crystal & space group & system & functional & remark & result \\
\hline
N$_{5}$Sc$_{3}$W & C2/c, no. 15 & - & ML-r2SCAN & without LO-TO splitting & highest zone-center phonon 882 cm-1 \\
Al$_{4}$C$_{5}$Ti$_{2}$ & R$\bar{3}$m, no. 166 & neutral vacancy on the titanium sublattice, titanium-rich environment & ML-r2SCAN & - & formation energy 6.98 eV \\